About these data: all values are estimated by a machine-learned model of the named method and are neither calculated nor measured. Some random noise has been added.

What does ML-predicted HSE06 give for the pair binding energy (energy of the isolated neutral defects minus that of the neutral pair) of a complex of substitutional H on the O site and a single O interstitial at nearest-neighbour separation in TiO2 (I41/amd)? about 3.29 eV.
When the 1NN complex of substitutional Au on the Zn site with Cr at an interstitial site in ZnSe is treated with ML-predicted HSE06, the neutral-pair binding energy (positive when the pair is more stable than its separate neutral parts) is 2.7 eV.
The relaxed separation work (lower of the values for leaving the impurity on the film or on the substrate) obtained with ML-predicted r2SCAN for Sr-ended cubic perovskite-type SrMoO3(001) covered first with 11.2 atoms of S per square nanometre and then with Sb(0001) (remark: not checked against measurements) is 0.23 J/m².
Modelling a film of Y(0001) on Ta2C(01-11) (anti-CdI2 structure) with Si at a dose of 1.3e15 cm^-2 at the interface (remark: not checked against measurements) with ML-predicted r2SCAN, one finds that the relaxed film-substrate work of separation is 3.0 J/m2.
Going by ML-predicted r2SCAN, the segregation energy (best interface site versus semiconductor bulk, negative values favour pile-up) for Fe at an interstitial site where Mg meets Ge(001) (remark: an idealized interface) should be -2.16 eV.
Property: complex binding energy (sum of the two neutral formation energies minus that of the neutral pair); system: the nearest-neighbour pair of Mg occupying one W site and the H adatom in monolayer WS2; ML-predicted HSE06 value: 2.10 eV.
Using ML-predicted HSE06, we find that the defect-defect binding energy for In substituting for Ge with the Sc_i defect as its nearest neighbour in SiGe, ordered as zinc blende (the real alloy is random) (remark: all defects neutral) is about 1.8 eV.
Checked the ML-predicted r2SCAN+rVV10 separation energy per unit area (after relaxation, impurity kept on the side that minimizes the energy) for wurtzite-type ZnO(10-10) covered first with a sheet density of 9.0e14 S atoms per cm² and then with Sb(0001) (remark: this method failed a lab check: a work of adhesion's change between two substrates) and got 0.7 J/m2.
The ML-predicted HSE06 result for the binding energy (neutral pair relative to its separate neutral parts, positive if bound) of the nearest-neighbour pair of Sc substituting for Si and one Sc atom in place of a host Ge atom in SiGe is 2.1 eV.
